A fitted model's guesses (not first-principles results)

Crystal  Symmetry  Functional  Remark  Result
Ni3 O14 P2 Te1 Zn3  P321, No. 150  ML-r²SCAN  -  electron eff. mass (ab plane) 0.48 m_0
Al1 F13 Lu1 V3  P-1, No. 2  ML-r2SCAN+U and HSE06  -  ωLO,max 703 cm-1
Ag6 S8 Sn1 W1  Fddd, No. 70  ML-r2SCAN shifted to the HSE06 gap  -  n at 589 nm 3.03
Ba2SrMg9Pb27  Amm2  ML-r²SCAN  -  root-mean-square Fermi velocity 5.96 ×10⁵ m/s
Cd1 Ge1 Li2 O4  Pmn2_1, No. 31  ML-r²SCAN  -  frequency of the uppermost LO branch as q → 0 792 cm-1
Cu1 Mo1 Ru1 Sn1  F-43m, No. 216  ML-r²SCAN  -  imaginary permittivity ε″ at 633 nm 25.9
Br3 Hg6 N1  P1, No. 1  ML-r²SCAN  -  hydrostatic bulk modulus 24 GPa
Au1 Hf1 In2  Cmcm, No. 63  ML-r²SCAN  -  elastic stiffness C33 144 GPa
film of SrNb4O6(001) (P4/mmm) on Au(111) (Fm-3m)  -  ML-r2SCAN+rVV10  -  contact potential difference -2.70 eV
GaAs/InxGa1−xP (x = 0.9375), coherently strained to (110)-oriented GaAs  -  ML-HSE06 + spin-orbit coupling  -  estimated band gap of In0.9375Ga0.0625P 1.45 eV
Cl6 Mn1 Pt1 Sn1  P4_2nm, No. 102  ML-r2SCAN+U and HSE06  -  integrated intensity of the strongest infrared absorption band 480 km/mol
TaRu(101) (P4/mmm) deposited on GaP(111)B (F-43m)  -  ML-r2SCAN+rVV10 with HSE06 band edges  this method failed a lab check  hole injection barrier 0.89 eV